# Approximate values from a learned model for materials that may not exist

Calculations on the (010) surface of Gd₃Sc₇O₁₄ (space group P1, no. 1) with ML-r2SCAN meta-GGA yield a surface energy σ of 1.30 J/m².

Calculations on the (511̄) surface of Sr₂ZnMoO₆ (space group C2/m, no. 12) with ML-r2SCAN+rVV10 yield a surface energy σ of 1.19 J/m².

Calculations on the (10-10) surface of La2Y (space group P63/mmc) with ML-r2SCAN+rVV10 yield a surface energy σ of 0.97 J/m².

With ML-r2SCAN+rVV10, we obtain for the (131) surface of Na₂Li₂CeO₄ (space group C2/m, no. 12) a surface energy σ of 0.71 J/m².

With ML-r2SCAN meta-GGA, we obtain for the (121) surface of Ag₂PtO₃ (space group Imma, no. 74) a surface energy σ of 0.96 J/m².

Calculations on the (201) surface of Sc₅P₄ (space group Pnma, no. 62) with ML-GGA-PBEsol yield a surface energy σ of 1.33 J/m².

With ML-r2SCAN meta-GGA, we obtain for the (120) surface of Pt₂BeSi (space group Pmn2₁, no. 31) a surface energy σ of 1.50 J/m².

With ML-r2SCAN meta-GGA, we obtain for the (001) surface of Os₃Ir (space group Pmmn, no. 59) a surface energy σ of 3.24 J/m².

With ML-r2SCAN meta-GGA, we obtain for the (112) surface of AuGaSi (space group C2/m, no. 12) a surface energy σ of 0.67 J/m².

With ML-r2SCAN meta-GGA, we obtain for the (113) surface of WNi12CuZn2 (space group P4/mmm) a surface energy σ of 2.23 J/m².

With ML-r2SCAN meta-GGA, we obtain for the (011) surface of Zr₃WRe₅ (space group Cmcm, no. 63) a surface energy σ of 3.06 J/m².

Calculations on the (210) surface of silver hexafluoroantimonate (space group Fm3̄m, no. 225) with ML-r2SCAN+rVV10 yield a surface energy σ of 0.23 J/m².

With ML-r2SCAN meta-GGA, we obtain for the (001) surface of Ba₂ZnPt (space group P2₁/m, no. 11) a surface energy σ of 0.30 J/m².

With ML-r2SCAN meta-GGA, we obtain for the (010) surface of Bi₆Ti₃MoO₁₈ (space group P1, no. 1) a surface energy σ of 0.79 J/m².

Calculations on the (101) surface of YHf₅Sn (space group Ibam, no. 72) with ML-r2SCAN+rVV10 yield a surface energy σ of 1.81 J/m².

With ML-r2SCAN meta-GGA, we obtain for the (112) surface of Ga₇Sn₅ (space group P4/mmm, no. 123) a surface energy σ of 0.37 J/m².

Calculations on the (010) surface of CdGa₆HfAs₈ (space group Imm2, no. 44) with ML-r2SCAN meta-GGA yield a surface energy σ of 0.60 J/m².

Calculations on the (310) surface of antiperovskite La₃InC with ML-r2SCAN meta-GGA yield a surface energy σ of 0.86 J/m².

With ML-r2SCAN+rVV10, we obtain for the (101) surface of Li₅AsTe (space group P4/mmm, no. 123) a surface energy σ of 0.53 J/m².

Calculations on the (111) surface of BaSrZrSnO₆ (space group P4/nmm, no. 129) with ML-r2SCAN+rVV10 yield a surface energy σ of 1.65 J/m².

Calculations on the (100) surface of Mg₂Au₂In (space group P4/mbm, no. 127) with ML-r2SCAN+rVV10 yield a surface energy σ of 1.04 J/m².

With ML-r2SCAN+rVV10, we obtain for the (001) surface of lutetium oxyfluoride (space group P4/nmm, no. 129) a surface energy σ of 1.00 J/m².

Calculations on the (110) surface of potassium perrhenate (space group Cc, no. 9) with ML-r2SCAN+rVV10 yield a surface energy σ of 0.28 J/m².

With ML-DFT-LDA, we obtain for the (101̄2) surface of Sc₃AgGa₂ (space group P3̄m1, no. 164) a surface energy σ of 1.46 J/m².